At the ML-r2SCAN+rVV10 level, a-Hf0.8Ga0.07P0.13 (remark: a learned potential made the glass) shows a formation energy per atom of -0.36 eV per atom.